ML-DFT-r2SCAN predicts that Al12Nb12NiY2 (space group Cc, no. 9) has a resistivity times mean free path of 28.8 ×10⁻¹⁶ Ω m². ML-DFT-r2SCAN gives Ba3LaO6Sc (space group R-3c, no. 167) (at T = 300 K) a frequency below which heat is carried (50%) of 52.8 cm-1. ML-DFT-r2SCAN gives F5GdPd (space group P21/c, no. 14) a distance to the next conduction band of 0.02 eV. ML-DFT-r2SCAN predicts that HoPd2Sn2Tb (space group I41/a, no. 88) has an elastic constant (C12) of 68 GPa. ML-DFT-r2SCAN predicts that Al4MnNi2Pd3 (space group P-4m2, no. 115) has an interband ε2 (1.25 eV) of 15.6. ML-r²SCAN+rVV10 predicts that AuBa2S6Se4SrV (space group P-1, no. 2) has a distance to the next valence band of its spin of 0.086 eV. ML-DFT-r2SCAN gives SrScCrSe4 (space group Imma) a widest phonon gap of 0 cm-1. ML-r²SCAN+rVV10 predicts that amorphous Ge38Te26Se20In16 (remark: a learned potential made the glass) has a mean bond length of 2.689 Å.